Surrogate-model predictions

* rutile GeO2 in P42/mnm, interstitial C directly beside one Sb atom in place of a host Ge atom: estimated HSE06 binding energy with pair and constituents neutral 0.33 eV
* diamond cubic Si in Fd-3m, Pd substituting for Si with Pd occupying one Si site as its nearest neighbour: ML-predicted HSE06 (remark: shallow levels aren't counted) transition level below conduction band (+1/0) 0.87 eV
* rhombohedral LaAlO3, Zr-on-La substitution immediately neighbouring the Mg-on-Al substitution: surrogate HSE06 (remark: shallow levels aren't counted) transition level above valence band (+2/+1) 0.17 eV
* HfZrO4 in Pc, first-neighbour pair formed by Sc on the Hf sublattice and the In-on-Zr substitution, an ordered alloy: estimated HSE06 charge-conserving binding energy for In_Zr(-1) + Sc_Hf(-1) → In_Zr–Sc_Hf(-2) -0.12 eV
* polar orthorhombic HfO2 in Pca21, first-neighbour pair formed by a single Re atom replacing Hf and the La-on-Hf substitution: surrogate HSE06 fixed-charge binding energy for La_Hf(-1) + Re_Hf(+1) → La_Hf–Re_Hf(0) 0.33 eV
* β-Ga2O3, nearest-neighbor pair of a Ga_i interstitial and a Cu_i interstitial: estimated HSE06 binding energy of the 0 complex 1.17 eV
* Y2O3 in Ia-3, vanadium migration by the interstitial mechanism, bixbyite, charge +5: ML-HSE06 migration barrier 2.02 eV
* 4H-SiC, Au on Si's site next to Sc on Si's site: ML-estimated HSE06 charge-conserving binding energy for Au_Si(0) + Sc_Si(0) → Au_Si–Sc_Si(0) 0.5 eV
* monoclinic ZrO2, one N atom in place of a host O atom directly beside an empty Zr lattice site: estimated HSE06 binding energy (positive if they attract) (Fermi level at mid-gap) 0.99 eV
* ZnTe, Mn interstitial [+1], zinc-blende: ML-predicted r2SCAN migration barrier 0.47 eV
* zircon (ZrSiO4), fluorine atom occupying an oxygen site next to fluorine on the oxygen site: estimated HSE06 (remark: shallow levels aren't counted) ε(+2/0) measured down from the conduction band edge 1.71 eV
* Si2N2O in Cmc21, O on N's site next to S on O's site: ML-predicted HSE06 (remark: shallow levels aren't counted) ε(+1/-1) − E_V 4.31 eV
* ceria (CeO2), Fe on Ce's site next to interstitial F: surrogate HSE06 charge-neutral pair binding energy 0.87 eV
* bulk 2H-WS2, mobile interstitial Ta in charge state +1: ML-estimated HSE06 migration barrier 1.38 eV
* bixbyite In2O3, nearest-neighbour pair of the Fe_In substitutional defect and Y occupying one In site: surrogate HSE06 (remark: shallow levels aren't counted) ε(+1/0) referenced to the valence band edge 0.57 eV
* β-Si3N4, one Sn atom in place of a host Si atom and Hf occupying one Si site side by side: ML-estimated HSE06 pair binding energy at total charge -2 0.48 eV
* tetragonal SrTiO3, N on O's site next to S on O's site: surrogate HSE06 energy released by the reaction N_O(+3) + S_O(+2) → N_O–S_O(+5) 0.87 eV
* InP in F-43m, Ru(i) carrying total charge +1, zinc-blende: ML-r2SCAN migration barrier 0.84 eV
* alpha-Al2O3, nearest-neighbour configuration of Sc on the Al sublattice and C at a site normally held by O: ML-predicted HSE06 (remark: shallow levels aren't counted) E(+6/+4) − E_VBM 1.01 eV
* diamond, Se_C-Ti_C complex: ML-predicted HSE06 (remark: shallow levels aren't counted) ε(+2/+1) − E_V 1.74 eV
* wurtzite AlN, As_N-Cd_Al pair: ML-predicted HSE06 energy gain upon As_N(+3) + Cd_Al(+1) → As_N–Cd_Al(+4) 2.61 eV
* wurtzite ZnO, P substituting for Zn and H at an interstitial site side by side: ML-predicted HSE06 binding energy (positive if they attract) (P_Zn(+1) + H_i(+1) → P_Zn–H_i(+2)) 0.13 eV
* wurtzite GaN in P63mc, S on N's site next to interstitial vanadium (V, which isn't a vacancy): ML-estimated HSE06 (remark: shallow levels aren't counted) (+/0) charge transition level above the VBM 3.13 eV
* zinc-blende GaAs, substitutional tin on the gallium sublattice beside substitutional arsenic on the gallium sublattice: ML-estimated HSE06 fixed-charge binding energy (q = +2) -0.25 eV
* hexagonal La2O3, 1NN complex of Sr occupying one La site with a single Ca atom replacing La: ML-HSE06 (remark: shallow levels aren't counted) thermodynamic charge transition level (0/-2) from the valence band 0.92 eV
* α-quartz SiO2 in P3221, complex of an O vacancy and a Fe atom at an interstitial site: estimated HSE06 reaction energy gain for v_O(-1) + Fe_i(-1) → v_O–Fe_i(-2) 1.17 eV
* BN in P63/mmc, Ru_i with charge +1, hexagonal: ML-r2SCAN activation energy for migration 0.56 eV
* CaF2, diffusing N interstitials with charge -3, fluorite-type: surrogate r2SCAN migration barrier 1.42 eV
* In0.5Ga0.5As, with In and Ga in alternate (001) planes (the real alloy is mostly random), nearest-neighbor pair of a vacant In site and a Mn_In substitution: ML-HSE06 (remark: shallow levels aren't counted) location of ε(0/-1) above the valence band edge 0.13 eV
* zinc-blende GaSb, W in place of one Ga atom beside Hf replacing a Ga atom: ML-HSE06 reaction energy gain for Hf_Ga(+1) + W_Ga(-1) → Hf_Ga–W_Ga(0) 0.36 eV
* bulk 2H-MoS2, extra C atom between lattice sites in the first coordination shell of the N_S substitutional defect: surrogate HSE06 binding energy of the neutral pair 2.61 eV
* InGaZnO4 in P2/m, Si occupying one Zn site and an interstitial Be atom on neighbouring sites, an ordered alloy: ML-predicted HSE06 pair binding energy at total charge +2 -0.75 eV